Estimates, from a fitted model

# ML-estimated Debye temperature [K]; ML-estimated total thermal conductivity [W/m·K]
Fe2CuSe4 (Fd-3m): 236 2.55
CsB3H12N2: 268 1.74
SiZn2B: 458 32.7
Hf6VW5: 253 20.9
Mg3Ce1.99Te0.01: 230 8.1
LaCu0.97Sb1.41Bi0.59: 220 14.8
cubic TiCuP (#198): 461 5.1
Zn0.1Hg0.9Cr2S4: 253 2.43
LaFePO0.9F0.1 (P4/nmm): 358 3.46
SmTc4P12: 567 6.6
Mg0.88Nb3O0.5N3.5: 523 14.8
Gd2Ge3Ni: 301 10.9
AlCoSb: 388 44.8
Zr3O7: 577 6.9
Nd2SrW2S2O14: 321 1.63
Ca2TeRh2: 244 21.7
NdBiPd3S2O4: 274 1.91
Zr5Ge2.41Ru0.59: 316 7.0
Ge5La2Mo3: 301 4.44
Hf4Pd2O: 184 2.26
Co2Ti0.42V0.58Ge: 407 12.9
Cu0.2Ni0.8: 439 139
Ir0.58Rh0.27Ga0.09Se2: 261 3.31
Cr0.93Mn0.07: 593 24.1
Ca2YMn2S2O4: 384 2.68
EuGeIn: 207 3.05
YbBiO4: 329 3.73
BaCu2P2: 307 14.7
hexagonal Ru0.95Ni0.05 (#194): 532 72
Cd2Ge: 231 12.1
BrIr2B2: 229 14.2
MgCd2Se3: 198 2.97